Approximate values: calculated results with some random noise added.

The approximate r2SCAN meta-GGA (0/2+) CTL above the VBM for a Hᵢ-N_{O} pair in hafnon (HfSiO₄) is about 0.68 eV.
Evaluating the interfacial segregation energy (Si bulk reference) for the Si₀.₅Ge₀.₅/Si(111) heterojunction with Al on an interfacial Ge or Si site (0.65×10¹⁴ per cm²) (remark: the alloy is an ordered stand-in) with approximate r2SCAN meta-GGA gives -0.29 eV.
The short answer is that the approximate r2SCAN meta-GGA E_seg (relative to bulk Al₀.₂₅Ga₀.₇₅N) for substitutional Sb on the N site at the Al₀.₂₅Ga₀.₇₅N/GaN(0001) interface (2.85×10¹⁴ per cm²) is -0.5 eV.
Our approximate HSE06 hybrid DFT estimate of the binding energy E_b (> 0 is attractive) for Fermi level in the middle of the gap for a Ga_{Ge}-Ga_{Ge} pair in rutile GeO₂ is -0.50 eV.
The energy at the Ga site in the second atomic layer of GaAs relative to the main interface site obtained with approximate r2SCAN meta-GGA for cadmium sitting on aluminum or gallium sites where the Al₀.₅Ga₀.₅As layer meets the underlying GaAs(001) (1.56×10¹⁴ per cm²) is about -0.05 eV.
[approximate r2SCAN (Ansatz, on a learned potential's structure, mesh ang: 32)] The E_seg per defect for a Σ5(310) grain boundary in copper with sulfur occupying interstice 1 and oxygen replacing the host atom at the spacious site is -1.10 eV.
Question: For Re solute in Ti at 750 K, what is the minimum segregation energy in approximate r2SCAN meta-GGA? Answer: about -0.83 eV.
Entry for C2/m TaTe2(20-1) on Fd-3m C(110) (remark: this method failed a lab check: work of separation): approximate r2SCAN+rVV10 work of separation W_sep = 0.55 J/m².
The value we adopt for the approximate r2SCAN meta-GGA metastable (+/2+) CTL above the VBM of a Hᵢ-V_{O} pair in HfSiO₄ (#141) (remark: the atom fills the vacancy) is -0.41 eV.
In approximate HSE06 hybrid DFT, the interfacial segregation energy (Ge bulk reference) associated with antimony replacing germanium or silicon at the interface between the Ge layer and the Si₀.₂₅Ge₀.₇₅(001) substrate (1.59×10¹⁴ per cm²) (remark: the alloy is an ordered stand-in) is 0.0 eV.
The approximate r2SCAN+rVV10 result for the work of separation W_sep of SrPd₅ (11-21) (P6/mmm) grown on Ti₃Al (0001) (P6₃/mmc) is 4.25 J/m².
